{"formula": "Sn₂TeSe₃", "sg": "Pm", "case": "(201̄) face, from the bulk band edges", "xc": "ML-DFT-HSE06", "electron affinity [eV]": 5.22}
{"formula": "magnesium bromide", "sg": "Pnna", "case": "(100) face, from the bulk band edges", "xc": "ML-DFT-HSE06", "electron affinity [eV]": 2.65}
{"formula": "LaCrSbO6", "sg": "P-31c", "case": "(0001) surface, from the bulk band edges", "xc": "ML-DFT-HSE06", "electron affinity [eV]": 2.73}
{"formula": "BaCaSnS₄", "sg": "Ama2", "case": "(010) face, from the bulk band edges", "xc": "ML-r²SCAN+rVV10", "electron affinity [eV]": 1.93}